ML estimates for materials that may not exist (not simulated directly)

In2Se5 (C2/m), Se migration by the vacancy mechanism, charge: -2, path: the easiest by ML-HSE06 on a learned potential's paths → activation energy for migration 0.76 eV